| compound | symmetry | case | theory | remark | result |
|---|---|---|---|---|---|
| ZnCdTe (50% Zn)/MgSTe (68.75% Te) interface (substrate: Zn0.125Cd0.875Se(001)) | - | - | ML-HSE06 with spin–orbit coupling | this method failed a lab check | valence band lineup (Zn0.5Cd0.5Te measured from MgS0.3125Te0.6875) 0.87 eV |
| Y5Pd2Sn | I4/mcm | - | ML-DFT (r2SCAN) | - | estimated bandgap energy 0.00 eV |
| MnTi2Ta2MgS12 | R3m | - | ML-DFT (r2SCAN) | - | bulk elastic modulus 32.3 GPa |
| amorphous Ca34Sb20S46 | - | - | ML-DFT (r2SCAN) | a learned potential made the glass | static relative permittivity ε_r 19.6 |
| AlGaAs2(001)/W interface | - | - | ML-DFT (r2SCAN) | - | interface energy 2.07 J m⁻² |
| CrLa4SbS2 | Cc | - | ML-r2SCAN+rVV10 | - | bulk elastic modulus 63 GPa |
| amorphous Sb61Al31Sc8 oxynitride with 35% N | - | - | an ML model of a learned potential | - | density 4.72 g cm⁻³ |
| BiCaO2Br | R-3 | - | ML-DFT (r2SCAN) | - | ion-clamped dielectric constant (r²SCAN) 3.88 |
| ZnPtBa | P6_3/mmc | - | ML-DFT (r2SCAN) | - | estimated bandgap energy 0.00 eV |
| amorphous 95.3HfO2·3.6Ta2O5·1ZrO2 | - | - | ML-r2SCAN+rVV10 | a learned potential made the glass | Young's modulus of elasticity 149 GPa |
| P-3m1 TiSe2(0001) on Pnma PdSi(101) | - | - | ML-r2SCAN+rVV10 | this method failed a lab check | ideal work of separation (W_sep) 0.97 J m⁻² |
| Nb2H33C21NO21 | R-3 | - | ML-DFT (r2SCAN) | - | electron effective mass m* 19.3 m0 |
| InAs(001)/SrVO3 interface | - | - | ML-DFT (r2SCAN) | - | interface energy 0.13 J m⁻² |
| IrKTe3 | C2/m | - | ML-r2SCAN+rVV10 | - | estimated bandgap energy 0.41 eV |
| ZrTlCsTe2Se | P2_1/c | V_Tl defect | ML-r2SCAN+rVV10 with HSE06 band edges | further charges may be stable | ε(0/1−) − E_v 0.13 eV |
| AlLiC | Pnma | (001) facet | ML-DFT (r2SCAN) | - | ΔE_H* (r2SCAN) -0.52 eV |